- ordered Cd0.5Zn0.5GeP2 [I-4], point defect Tm_{Cd}: ML-HSE06 hybrid DFT (remark: further charges may be stable; 4f levels left out) (+1/0) defect level above the top of the valence band 1.75 eV
- RbTe3O6F [R-3], point defect F_{i}: ML-HSE06 hybrid DFT (remark: further charges may be stable) (+1/0) defect level above the top of the valence band 1.43 eV
- CaInF5 [C2/c], Sn on In's site: ML-DD-RSH-CAM (remark: further charges may be stable) (+1/0) defect level above the top of the valence band 8.43 eV
- C9H7NO4Zn [C2/c], point defect F_{O}: ML-HSE06 hybrid DFT (remark: further charges may be stable) (+1/0) defect level above the top of the valence band 3.14 eV
- Ga3B9As4P8 [P6_3mc], point defect Sc_{P}: ML-r²SCAN with HSE06 band edges (remark: further charges may be stable) (+1/0) defect level above the top of the valence band 0.19 eV
- GaAuSiF6 [R3m], point defect O_{F}: ML-r²SCAN with HSE06 band edges (remark: further charges may be stable) (+1/0) defect level above the top of the valence band 0.49 eV
- CsRbK4P2 [R-3m], P vacancy: ML-DD-RSH-CAM (remark: further charges may be stable) (+1/0) defect level above the top of the valence band 1.64 eV
- Sc2Se3 [C2/m], point defect F_{Se}: ML-HSE06 hybrid DFT (remark: further charges may be stable) (+1/0) defect level above the top of the valence band 1.40 eV
- La4Si2O7S3 [I41/amd], Ce on La's site: ML-HSE06 hybrid DFT (remark: further charges may be stable) (+1/0) defect level above the top of the valence band 1.19 eV
- SnPt2S6 [C2/m], point defect F_{S}: ML-HSE06 hybrid DFT (remark: further charges may be stable) (+1/0) defect level above the top of the valence band 1.06 eV
- HgCdZnCaS4 [R32], point defect Sc_{Zn}: ML-r²SCAN with HSE06 band edges (remark: further charges may be stable) (+1/0) defect level above the top of the valence band 2.31 eV
- InSiTe3 [C2/m], F on Te's site: ML-r²SCAN+rVV10 with HSE06 band edges (remark: further charges may be stable) (+1/0) defect level above the top of the valence band 1.01 eV
- Al2ZnS4 [Fd-3m], point defect Al_{i}: ML-DD-RSH-CAM (remark: further charges may be stable) (+1/0) defect level above the top of the valence band 3.47 eV
- Sr3AsN [C2/m], O on N's site: ML-HSE06 hybrid DFT (remark: further charges may be stable) (+1/0) defect level above the top of the valence band 1.38 eV
- GaAgTeSe [Cc], point defect Sr_{Ag}: ML-HSE06 hybrid DFT (remark: further charges may be stable) (+1/0) defect level above the top of the valence band 1.29 eV
- cubic ZnO2, point defect Cl_{O}: ML-HSE06 hybrid DFT (remark: further charges may be stable) (+1/0) defect level above the top of the valence band 0.93 eV